Approximate values: calculated results with some random noise added.

The approximate r2SCAN segregation energy at the deepest site for Mg-doped Ag at 750 K is 0.1 eV.
The table lists the approximate HSE06 segregation energy (from the interior of Si) for Be replacing Ge or Si at the interface between Si0.5Ge0.5 and the Si(110) substrate (impurity sheet density 1.19×10¹⁴ cm⁻²) (remark: the alloy is an ordered stand-in) as about -0.62 eV.
Based on approximate r2SCAN+rVV10, the work of separation for the pentatitanium trisilicide (0001)/chromium antimonide (0001) interface is estimated at about 3.7 J/m².
The predicted electron barrier from the first layer into the second for Si0.21875Ge0.75Sn0.03125/germanium (substrate: Ge(001)), using approximate HSE06+SOC, is 0.33 eV.
What does approximate r2SCAN with HSE06 band edges give for the electron barrier of Pd2Si on SiGe(110)? 0.79 eV.
With approximate HSE06, the binding energy (positive if they attract) (Ge_Si(0) + v_O(0) → Ge_Si–v_O(0)) for the V(O)-Ge(Si) associate in low quartz (O2Si) is 1.52 eV.
Question: For the Si0.75Ge0.25/Si(001) heterojunction with F incorporated interstitially at the interface (impurity sheet density 1.69×10¹⁴ cm⁻²) (remark: the alloy is an ordered stand-in), what is the segregation energy (from the interior of Si) in approximate r2SCAN? Answer: 0.03 eV.
Within the approximate dielectric-dependent hybrid+SOC approximation, the electron barrier from the first layer into the second for Ca0.5Pb0.5Zr0.25Hf0.75O3/SrZrO3 on SrZrO3(001) (remark: this method failed a lab check: barrier for electrons) takes the value -0.1 eV.
